Estimates for ideal, clean interfaces

| formula | theory | remark | work of separation [J/m²] |
|---|---|---|---|
| body-centered cubic Nb(100)/orthorhombic NdBO3(101) interface | estimated r2SCAN+rVV10 | this method failed a lab check: work of separation | 1.32 |
| orthorhombic Cu2ZnSiS4(010)/rhombohedral CaCN2(11-20) interface | estimated r2SCAN+rVV10 | - | 0.5 |
| tetragonal Ir3Si(001)/cubic ScPd3(110) interface | estimated r2SCAN+rVV10 | - | 3.8 |
| I-42d CdGeAs2(110) on Immm Na2PtO2(011) | estimated r2SCAN+rVV10 | - | 0.46 |
| γ-Ni(111)/hexagonal AuSn(0001) interface | estimated r2SCAN+rVV10 | - | 2.73 |
| rhombohedral CaPtF6(01-12)/hexagonal GaN(11-20) interface | estimated r2SCAN+rVV10 | - | 0.91 |
| P-3m1 Co2AlSi2(11-20) on Cmcm HfGe2(010) | estimated r2SCAN+rVV10 | - | 2.84 |
| cubic V3Sn(111)/fcc Cu(111) interface | estimated r2SCAN+rVV10 | - | 3.3 |
| δ-TaNi3(001)/rhombohedral NaNO3(0001) interface | estimated r2SCAN+rVV10 | this method failed a lab check: work of separation | 1.56 |
| tetragonal NbRu(111)/monoclinic TaSb2(10-1) interface | estimated r2SCAN+rVV10 | - | 2.94 |
| orthorhombic NbB(001)/B1 KF(100) interface | estimated r2SCAN+rVV10 | this method failed a lab check: work of separation | 0.53 |
| tetragonal TiAlN2(110) [rock salt (100)]/tetragonal Ba2Nb5O9(001) interface | estimated r2SCAN+rVV10 | - | 2.91 |
| α-Ti3SiC2(0001)/cubic Nb3Ge(100) interface | estimated r2SCAN+rVV10 | - | 4.8 |
| tetragonal TaAs(001)/TiSi2(010) [Cmcm] interface | estimated r2SCAN+rVV10 | - | 4.25 |
| cubic V3Ge(110)/trigonal CdAs2O6(10-11) interface | estimated r2SCAN+rVV10 | this method failed a lab check: work of separation | 4.33 |
| rutile-type IrO2(100)/half-Heusler DyNiSb(110) interface | estimated r2SCAN+rVV10 | this method failed a lab check: work of separation | 3.38 |
| B2 NdCd(100)/cubic antiperovskite Na3OCl(100) interface | estimated r2SCAN+rVV10 | this method failed a lab check: work of separation | 1.8 |
| Cu3Au(111) on rutile-type SiO2(100) | estimated r2SCAN+rVV10 | this method failed a lab check: a work of adhesion's change between two substrates | 0.34 |
| delafossite PtCoO2(0001)/tetragonal Ta2Si(112) interface | estimated r2SCAN+rVV10 | - | 6.65 |
| Im-3m Mo(110) on P63/mmc Pt2B(0001) | estimated r2SCAN+rVV10 | - | 5.03 |
| tetragonal Mo2N(001)/L12 ThRh3(110) interface | estimated r2SCAN+rVV10 | - | 3.94 |
| orthorhombic Ag3Sn(001)/rhombohedral KYS2(10-11) interface | estimated r2SCAN+rVV10 | this method failed a lab check: work of separation | 0.44 |
| I-42d SiO2(101) on Fm-3m SrO(100) | estimated r2SCAN+rVV10 | - | 0.92 |
| cubic KZnF3(110)/cubic CuI(110) interface | estimated r2SCAN+rVV10 | - | 0.51 |
| tetragonal Nb4O5(201)/rhombohedral CdCl2(0001) interface | estimated r2SCAN+rVV10 | this method failed a lab check: work of separation | 0.46 |
| tetragonal MoB(001)/cubic TaN(100) interface | estimated r2SCAN+rVV10 | - | 4.56 |
| A15 Cr3Si(110)/C49 HfGe2(010) interface | estimated r2SCAN+rVV10 | - | 4.32 |
| cubic TiN(100)/tetragonal NbRu(110) interface | estimated r2SCAN+rVV10 | - | 3.11 |
| Mn5Si3-type Ti5Si3(10-11)/MAX-phase V2GaC(0001) interface | estimated r2SCAN+rVV10 | - | 4.38 |
| rhombohedral ZrCl2(0001)/trigonal Pr2O3(0001) interface | estimated r2SCAN+rVV10 | - | 0.26 |
| orthorhombic Rb2ZnCl4(001)/tetragonal AgYTe2(100) interface | estimated r2SCAN+rVV10 | - | 0.34 |
| P-62m Pt2Ge(10-11) on P213 PtAl(100) | estimated r2SCAN+rVV10 | - | 2.83 |